Approximate values from a learned model for real and hypothetical materials (not calculations)

With ML-hybrid DFT (HSE06), we obtain for BeCd<sub>2</sub>Cu<sub>3</sub>O<sub>6</sub> (space group I4<sub>1</sub>/amd) a high-frequency dielectric constant of 4.64. Calculations on CoK<sub>2</sub>Se<sub>2</sub> (space group Ibam) with ML-hybrid DFT (HSE06) yield a high-frequency dielectric constant of 4.03.